{"compound": "ordered KBr0.2Cl0.8(10-17) slab", "space_group": "#166", "method": "ML-r2SCAN", "surface energy σ [J/m2]": 0.20}
{"compound": "AlAsO4·H2O", "space_group": "P-1", "system": "(011) surface, from the bulk band edges", "method": "ML-HSE06", "ionisation energy [eV]": 9.29}
{"compound": "Sb16PAs15", "space_group": "#217", "method": "ML-r2SCAN+rVV10, quasi-harmonic to first order", "mean linear thermal expansion coefficient at 300 K from r2SCAN [ppm/°C]": 9.6}
{"compound": "CaAg6Sn2", "space_group": "P4/mmm", "method": "ML-r2SCAN+rVV10, from the Fermi surface", "mean plasma frequency [eV]": 5.40}